These calculated values have been blurred a little, so none is exact

{"formula": "ZrSiO4", "sg": "I41/amd", "case": "nearest-neighbor pair of substitutional La on the Zr sublattice and La on the Zr site", "xc": "approximate HSE06", "charge-neutral pair binding energy [eV]": 0.32}
{"formula": "diamond cubic Si", "sg": "Fd-3m", "case": "Bi replacing a Si atom next to a Te atom occupying a Si site", "xc": "approximate HSE06", "binding energy evaluated at the valence band's top [eV]": -0.82}
{"formula": "cubic In2O3", "case": "Zr at an In site beside a F atom occupying an O site", "xc": "approximate HSE06", "binding energy, neutral complex from neutral partners [eV]": -0.43}
{"formula": "4H-SiC", "case": "nearest-neighbour configuration of the B-on-Si substitution and P occupying one Si site", "xc": "approximate HSE06", "binding energy for E_F pinned at the conduction band's bottom [eV]": 0}
{"formula": "cuprite Cu2O", "case": "magnesium on the copper site next to a copper vacancy", "xc": "approximate HSE06", "remark": "the host may rearrange around v_Cu(0)", "binding energy evaluated at the valence band's top [eV]": 1.95}
{"formula": "monoclinic HfO2", "case": "complex of Y substituting for Hf and the Y_Hf substitutional defect at nearest-neighbour separation", "xc": "approximate HSE06", "charge-conserving binding energy for Y_Hf(-1) + Y_Hf(0) → Y_Hf–Y_Hf(-1) [eV]": -0.08}
{"formula": "wurtzite AlN", "sg": "P63mc", "case": "1NN complex of one Be atom in place of a host Al atom with B substituting for Al", "xc": "approximate HSE06", "reaction energy gain for B_Al(0) + Be_Al(-1) → B_Al–Be_Al(-1) [eV]": -0.21}
{"formula": "monoclinic ZrO2", "case": "complex of an Al atom occupying a Zr site and C in place of one O atom", "xc": "approximate HSE06", "binding energy (positive if they attract) (Al_Zr(-1) + C_O(-2) → Al_Zr–C_O(-3)) [eV]": 0.02}
{"formula": "diamond", "case": "S at a site normally held by C directly beside Be at a site normally held by C", "xc": "approximate HSE06", "binding energy (positive if they attract) (Fermi level at mid-gap) [eV]": 5.98}
{"formula": "rhombohedral LaAlO3", "case": "Si occupying one Al site immediately neighbouring one Mg atom in place of a host Al atom", "xc": "approximate HSE06", "binding energy (attraction positive) for Mg_Al(0) + Si_Al(+1) → Mg_Al–Si_Al(+1) [eV]": 0.09}
{"formula": "hexagonal La2O3", "sg": "P-3m1", "case": "Hf_La substitutional defect and N substituting for O on neighbouring sites", "xc": "approximate HSE06", "energy lowering upon pairing, Hf_La(+1) + N_O(-1) → Hf_La–N_O(0) [eV]": 0.32}
{"formula": "BN", "sg": "F-43m", "case": "S in place of one N atom beside C in place of one N atom", "xc": "approximate HSE06", "binding energy associated with C_N(-1) + S_N(+1) → C_N–S_N(0) [eV]": 1.29}